Calculated results with some random noise added

silicon, nearest-neighbor pair of interstitial fluorine and arsenic on the silicon site / approximate HSE06 / binding energy (positive if they attract) (As_Si(+1) + F_i(-1) → As_Si–F_i(0)) 0.56 eV
monoclinic HfO2 (P21/c), La_Hf-V_O pair / approximate HSE06 / energy lowering upon pairing, La_Hf(-1) + v_O(0) → La_Hf–v_O(-1) 0.39 eV